Properties predicted by machine learning

Ca$_3$Zn$_2$Cr$_2$Si$_2$Ni$_3$ [No. 38], neutral vacant chromium site, Cr-rich by ML-r²SCAN → formation energy 0.93 eV
ScMg$_8$ [No. 63], neutral vacant magnesium site, Mg-rich by ML-r²SCAN → formation energy 0.76 eV
Ba$_3$GeO$_5$ [No. 140], neutral vacant germanium site, Ge-rich by ML-r²SCAN → formation energy 9.20 eV
Sc$_2$PdPtAu$_2$ [No. 6], neutral vacant scandium site, Sc-rich by ML-r²SCAN → formation energy 3.38 eV
Cu4Te5O12Cl4 [P4/n], neutral O vacancy, O-rich by ML-HSE → formation energy 2.34 eV
monocalcium silicate [No. 221], neutral vacant oxygen site, O-rich by ML-HSE → formation energy 6.20 eV
Nd5GePd4S5 [I4/m], neutral Nd vacancy, Nd-rich by ML-r²SCAN → formation energy 4.82 eV
Tb2ScIr2 [C2/c], neutral Tb vacancy, Tb-rich by ML-r²SCAN → formation energy 3.03 eV